Estimated by a model fitted to DFT

ML-r²SCAN+rVV10 gives Cu3Al(100)/Te3SeO8(001) (remark: this method failed a lab check: work of separation) a work of separation of 0.6 J/m².
ML-r²SCAN+rVV10 gives Ni3Si(100)/AgGaTe2(110) (remark: this method failed a lab check: work of separation) a work of separation of 2.31 J/m².
ML-r²SCAN+rVV10 predicts that P42/mnm CrO2(101) on C2/m TaAs2(20-1) has a work of separation of 1.62 J/m².
ML-r²SCAN+rVV10 gives V2GaC(10-10)/In(101) a work of separation of 1.48 J/m².
ML-r²SCAN+rVV10 gives Ni(100)/CaGe2O5(100) (remark: this method failed a lab check: work of separation) a work of separation of 1.72 J/m².
ML-r²SCAN+rVV10 predicts that Ac(100)/Sc3InN(100) has a work of separation of 1.57 J/m².
ML-r²SCAN+rVV10 gives P-4m2 InGaSb2(001) [zincblende (100)] on P63/mmc MnTe(10-10) a work of separation of 0.54 J/m².
ML-r²SCAN+rVV10 gives LuMg(100)/LaS(100) a work of separation of 1.36 J/m².
ML-r²SCAN+rVV10 predicts that W5Si3(110)/ZrRh3(110) has a work of separation of 4.97 J/m².
ML-r²SCAN+rVV10 gives Ti2AlN(0001)/PrCd(110) a work of separation of 2.79 J/m².
ML-r²SCAN+rVV10 predicts that Sn(110)/TaNi3(010) has a work of separation of 3.57 J/m².
ML-r²SCAN+rVV10 gives Ta2C(10-10)/MgO(100) (remark: this method failed a lab check: work of separation) a work of separation of 1.7 J/m².
ML-r²SCAN+rVV10 gives Sc(0001) on TaN(10−10) (tungsten carbide structure) (remark: this method has passed no lab check, and failed one on pairs that react) a work of separation of 3.92 J/m².
ML-r²SCAN+rVV10 predicts that AlB2(10-11)/InTe(111) has a work of separation of 0.97 J/m².
ML-r²SCAN+rVV10 gives LiRhO2(0001)/NaScO2(0001) a work of separation of 2.45 J/m².
ML-r²SCAN+rVV10 predicts that P63/mmc Ti2GaC(0001) on F-43m SiGe(110) (remark: this method failed a lab check: work of separation) has a work of separation of 3.95 J/m².